According to ML-r²SCAN with HSE06 band edges, PdGa on GaN(000-1) (remark: this method failed a lab check) has an electron injection barrier of 1.54 eV.
According to ML-r²SCAN with HSE06 band edges, the YGe/AlSb(110) interface (remark: this method failed a lab check) has an electron injection barrier of 0.79 eV.
According to ML-r²SCAN with HSE06 band edges, the Sc2Pt/AlN(10-10) interface (remark: this method failed a lab check) has an electron injection barrier of 2.65 eV.
According to ML-r²SCAN with HSE06 band edges, the YB12/3C-SiC(001) interface (remark: this method failed a lab check) has an electron injection barrier of 0.48 eV.
According to ML-r²SCAN with HSE06 band edges, Zr3Ir on 6H-SiC(000-1) (remark: this method failed a lab check) has an electron injection barrier of 1.08 eV.
At the ML-r²SCAN with HSE06 band edges level, ZrZn2 on ZnSe(110) (remark: this method failed a lab check) shows an electron injection barrier of 0.76 eV.
At the ML-r²SCAN with HSE06 band edges level, the ZrVSi/Ga2AsSb(110) interface (remark: this method failed a lab check) shows an electron injection barrier of 0.06 eV.
At the ML-r²SCAN with HSE06 band edges level, the ErH2/GaAs(110) interface (remark: this method failed a lab check; 4f levels left out) shows an electron injection barrier of 0.45 eV.
According to ML-r²SCAN with HSE06 band edges, the Au2Pb/AlN(0001) interface (remark: this method failed a lab check) has an electron injection barrier of 2.24 eV.
At the ML-r²SCAN with HSE06 band edges level, the Mo8P5/CdSe(000-1) interface (remark: this method failed a lab check) shows an electron injection barrier of 0.16 eV.
According to ML-r²SCAN with HSE06 band edges, the GdB2/ZnO(000-1) interface (remark: this method failed a lab check; 4f levels left out) has an electron injection barrier of -0.13 eV.
According to ML-r²SCAN with HSE06 band edges, the TiZn3/Si(111) interface, with interfacial La (remark: this method failed a lab check) has an electron injection barrier of 0.26 eV.